Machine-learning estimates, not calculations

Crystal & Method & Remark & Result \\
\hline
aluminum(001)–niobium monoxide-structured niobium monoxide (110) interface & ML-predicted r2SCAN+rVV10 & this method has passed no lab check, and failed one on pairs that react & interfacial cleavage energy 2.81 J/m² \\
half-Heusler TaRuSb(110)/cubic sodium bromide (100) junction & ML-predicted r2SCAN+rVV10 & - & work of separation (WoS) 0.54 J/m² \\
monoclinic aluminum niobate (20$\bar{1}$)/tetragonal magnesium fluoride (100) junction & ML-predicted r2SCAN+rVV10 & - & work of separation (WoS) 0.64 J/m² \\
hexagonal vanadium phosphide (10$\bar{1}$0)/CsCl-type NdCd(100) junction & ML-predicted r2SCAN+rVV10 & - & work of separation (WoS) 2.54 J/m² \\